Approximate values from a learned model for known or invented materials (not calculations):

We ran ML-r²SCAN on Cd2ZnTe3 [Cmc21, #36] (temperature: 300) and found that its mean κ_lat at room temperature with no phonon–isotope scattering (r2SCAN phonon BTE) is 4.3 W m⁻¹ K⁻¹.

When RbCu(SeO4)2 [C2/m, #12] is calculated with ML-r2SCAN+U, the electron effective mass m* is 5.1 m_e.

When an In_S center in BiInTeS2 [P21/m, #11] is calculated with ML-r2SCAN with HSE06 band edges (remark: further charges may be stable), the donor level (+/0) above Ev is 1.28 eV.

We ran ML-r2SCAN+rVV10 with HSE06 band edges on P-1 Mg2V2O7(001) on Pnnm In4Se3(010) and found that its valence band discontinuity ΔEv (positive if higher in Mg2V2O7) is -3.69 eV.

We ran ML-r2SCAN+rVV10 with HSE06 band edges on I4/mmm La2BiO2(101) on F-43m InSb(111)A (remark: this method failed a lab check) and found that its barrier height ΦBn is -0.05 eV.

When a Li_Ga center in CuGaSeS [I212121, #24] is calculated with an ML model of the study of a defect (r2SCAN, against HSE06's band edges) (remark: further charges may be stable), the defect formation energy (DFE) with EF at the center of the band gap, under defect-favoring growth conditions is 0.56 eV.

When R-3m Sb(0001) on P-3m1 BaMg2As2(0001) is calculated with ML-r2SCAN+rVV10 with HSE06 band edges (remark: this method failed a lab check), the barrier height ΦBn is 1.17 eV.

We ran ML-r2SCAN+rVV10 on a NbAs(001)/SrMg2Sb2(0001) junction (remark: this method failed a lab check) and found that its ideal work of separation is 2.07 J m-2.

We ran ML-r²SCAN on Sr2Rh2BP [Cmc21, #36] and found that its ΔEf is -0.79 eV atom⁻¹.

We ran ML-r²SCAN on a-La21.5Ta13.2O65.3 (remark: a learned potential made the glass) and found that its low-frequency dielectric constant is 22.3.

When AgMg2GaSe4 [I-42m, #121] (at 300 kelvin) is calculated with ML-r2SCAN+rVV10, the lattice contribution to thermal conductivity in the isotopically pure limit is 2.36 W m⁻¹ K⁻¹.

When the (103) surface of AgGeBiS3 [P21/c] is calculated with ML-r²SCAN, the E_vac − E_VBM is 5.23 eV.

When the (100) surface of Li4CrGeO6 [C2] is calculated with ML-r2SCAN+U+rVV10, the E_vac − E_VBM is 5.29 eV.

We ran ML-r2SCAN with HSE06 band edges on HfB2 on F-terminated diamond(001) (remark: this method failed a lab check) and found that its barrier height ΦBn is 1.02 eV.

When CaMnAl2O6 [P3112, #151] is calculated with ML-r2SCAN+U and HSE06, the ion-clamped dielectric constant is 3.64.

When BaAgIn3 [P4/mmm, #123] is calculated with ML-r²SCAN, the bare plasma frequency ωpl is 5.04 eV.

We ran ML-r²SCAN on a-Ti21.8Si10.2Mg2O66 (remark: a learned potential made the glass) and found that its per-atom formation energy is -2.92 eV atom⁻¹.

When amorphous Ba54Si46 oxynitride with 51% N is calculated with ML-r2SCAN with HSE06's shift (remark: a learned potential made the glass; this method failed a lab check), the predicted Tauc bandgap Eg is 3.26 eV.

We ran ML-r²SCAN on Zr2Sc20Ag6Mo9 [C2/m, #12] and found that its shear modulus is 35.5 GPa.

When the (001) surface of HgBe3O4 [I-42m] is calculated with ML-r²SCAN, the E_vac − E_VBM is 5.77 eV.

When P63/mmc BN(0001) on P63/mmc LiNbO2(0001) is calculated with ML-r2SCAN+rVV10 with HSE06 band edges, the valence band discontinuity ΔEv (positive if higher in BN) is -4.90 eV.

When the ZnO(000-1)/W5Si3 interface is calculated with ML-r²SCAN, the interfacial energy is 0.34 J m-2.

We ran ML-r²SCAN on Zn4Cr2In3Pd24 [P-6] and found that its predicted E_gap is 0.00 eV.

When amorphous silicon-antimony-sulfur (23 at.% Si, 14 at.% Sb and 63 at.% S) is calculated with ML-r2SCAN+D3 (remark: a learned potential made the glass), the predicted band gap excluding tail states is 2.44 eV.

When Ba4GaSn [P-1, #2] is calculated with ML-r²SCAN, the predicted E_gap is 0.00 eV.

We ran an ML model of a dielectric-dependent hybrid + SOC on a β-Al0.5In0.25Ga1.25O3/β-Ga0.75Al1.25O3 heterostructure, pseudomorphic on β-In0.25Ga1.75O3(001) (remark: this method failed a lab check) and found that its conduction band discontinuity ΔEc (positive if higher in β-Al1.25Ga0.75O3) is 0.81 eV.

When Cs6AlInP4 [Cmmm, #65] is calculated with ML-HSE06, the static relative permittivity is 12.1.

When the SrF2(110)/In2Ge2O7(010) interface is calculated with ML-r2SCAN+rVV10 with HSE06 band edges, the valence band discontinuity ΔEv (positive if higher in SrF2) is -1.95 eV.

When a V_Ag⁰ center in Cs12Ag5SnCuNb5Te24 [P1, #1] (Ag-rich) is calculated with ML-r2SCAN+rVV10, the defect formation enthalpy ΔHf is 1.07 eV.

We ran ML-r²SCAN on Ca8Ag2As [C2/m] and found that its bare plasma frequency ωpl is 2.33 eV.

We ran ML-r²SCAN on a V_Mg⁰ center in MgRhF6 [R-3, #148] (Mg-rich) and found that its defect formation enthalpy ΔHf is 10.30 eV.

When amorphous As50In13Se37 is calculated with ML-r2SCAN+rVV10 (remark: a learned potential made the glass), the modulus of elasticity is 25.1 GPa.